Estimated by a model fitted to DFT

surrogate HSE06 predicts that the first-neighbour pair formed by substitutional Ca on the Sn site and one H atom in an interstitial position in rutile SnO2 (remark: shallow levels aren't counted) has a transition level above valence band (0/-1) of 0.88 eV. ML-estimated HSE06 gives an interstitial Cl atom and Sn on the Ce sublattice on neighbouring sites in cubic CeO2 (remark: shallow levels aren't counted) a ε(+1/0) referenced to the valence band edge of 2.48 eV. ML-estimated HSE06 gives the Pd_Si-Pt_Si pair in c-Si (remark: shallow levels aren't counted) a position of the +1/0 level above the VBM of 0.27 eV. estimated HSE06 predicts that Ca at a site normally held by C in the first coordination shell of Cr at an interstitial site in 3C-SiC (remark: shallow levels aren't counted) has a +1/0 charge-state transition energy above the VBM of 1.29 eV. ML-HSE06 predicts that Sc at a Hf site paired with a F atom at an interstitial site in polar orthorhombic HfO2 (remark: shallow levels aren't counted) has a thermodynamic +1/0 level above the valence band of 0.57 eV. surrogate HSE06 predicts that a nearest-neighbor pair of a C interstitial and substitutional O on the S sublattice in bulk 2H-MoS2 (remark: shallow levels aren't counted) has a +1/0 ionization level above the VBM of 0.89 eV. ML-HSE06 gives Cu on In's site next to interstitial Cl in cubic In2O3 (remark: shallow levels aren't counted) a +1/0 level relative to the VBM of 0.87 eV. ML-predicted HSE06 predicts that a complex of the Ca-on-La substitution and C substituting for La at nearest-neighbour separation in hexagonal La2O3 (remark: shallow levels aren't counted) has a transition level above valence band (-4/-6) of 4.5 eV.